# A fitted model's guesses

Crystal & Space group & System & Method & Remark & Result \\
\hline
SrSnS$_2$ & Cm & - & ML-r²SCAN+rVV10 & - & effective mass of electrons 0.244 mₑ \\
NaSmSe$_2$ & R-3m & Zr substitutional on Sm & ML-HSE06 & further charges may be stable; 4f levels left out & (1+/0) charge transition level above the VBM 2.08 eV \\
cubic RbAu(110)/monoclinic La$_2$Si$_2$O$_7$(011) heterojunction & - & - & ML-r²SCAN+rVV10 with HSE06 band edges & - & valence-band offset (RbAu minus La$_2$Si$_2$O$_7$) 3.19 eV \\
amorphous As71Y29 oxynitride with 22% N & - & - & ML-r2SCAN & a learned potential made the glass & ΔE$_f$ -2.07 eV/atom \\
SrLa5Sn3 & P63/mcm & La and Sr on each other's sites, charge: 0 & ML-r2SCAN & - & formation energy of a pair of neighbouring anti-site defects 0.13 eV \\
Sr(111) on Li$_2$O(110) & - & - & ML-r²SCAN+rVV10 with HSE06 band edges & - & electron injection barrier 2.30 eV \\
Nb$_{0.21}$Ti$_{0.17}$B$_{0.56}$N$_{0.06}$ glass & - & - & ML-r2SCAN & a learned potential made the glass & density 5.93 g cm⁻³ \\
Ga$_{0.5}$In$_{0.5}$As/GaP interface grown on GaAs(001) & - & - & ML-HSE06+SOC & this method failed a lab check & conduction-band offset (GaP minus In$_{0.5}$Ga$_{0.5}$As) 0.38 eV \\
AgNbO$_3$/KTaO$_3$ interface grown on LaScO$_3$(001) & - & - & an ML model of a dielectric-dependent hybrid+SOC & this method failed a lab check & valence-band offset (AgNbO$_3$ minus KTaO$_3$) 0.74 eV \\
AlGaN$_2$(000-1) covered by Ni$_3$Sn$_4$ & - & - & ML-r2SCAN & - & interfacial energy 2.01 J/m^2 \\
Pd$_3$La/amorphous SiO$_2$ & - & - & ML-r2SCAN & a learned potential made the glass & unrelaxed W$_{sep}$ 1.35 J/m^2 \\
Mg$_2$Ge$_3$O$_8$ & C2/c & - & ML-r2SCAN & - & E$_f$ -2.20 eV/atom \\
Na$_{10}$ZnP$_4$ & P-43m & - & ML-r2SCAN & - & estimated energy band gap 1.23 eV \\
C$_{16}$H$_{14}$N$_4$O$_3$S & P-1 & - & ML-r²SCAN+rVV10 & without LO-TO splitting & highest phonon wavenumber at q = 0 (without LO–TO splitting) 3242 cm⁻¹ \\
K$_2$Cu$_2$NpS$_4$ & C2/m & - & ML-r2SCAN & - & estimated energy band gap 0.64 eV \\
AgZr on amorphous HfO2 & - & - & ML-r2SCAN & a learned potential made the glass & unrelaxed W$_{sep}$ 2.13 J/m^2 \\
Sn$_3$Bi/amorphous ZrO$_2$ & - & - & ML-r2SCAN & a learned potential made the glass & unrelaxed W$_{sep}$ 0.35 J/m^2 \\
La2Mo2C & P-3m1 & (0001) surface & ML-r2SCAN & - & work function φ 3.02 eV \\
CsTaN$_2$ & Fddd & - & ML-r2SCAN & - & electronic dielectric permittivity ε$_{el}$ (r2SCAN meta-GGA) 5.06 \\
K$_2$CdCr$_2$O$_8$·2H$_2$O & P-1 & - & ML-HSE06 & - & estimated energy band gap 4.21 eV \\
InGaP$_2$(001) covered by HfB$_2$ & - & - & ML-r2SCAN & - & interfacial energy 1.45 J/m^2 \\
Rb$_5$ErPbO$_5$ & Pmn2$_1$ & N substitutional on O & ML-HSE06 & further charges may be stable; 4f levels left out & (1+/0) charge transition level above the VBM 0.68 eV \\
Er$_4$Cr$_3$Ge$_3$Te$_2$S$_{13}$ & R-3m & - & ML-HSE06 & 4f levels left out & estimated energy band gap 0.47 eV \\
InGa$_2$P$_3$ & Cmc2$_1$ & temperature: 300 & ML-r2SCAN & - & isotopically pure average lattice thermal conductivity at 300 K (r2SCAN, BTE) 50 W/m-K \\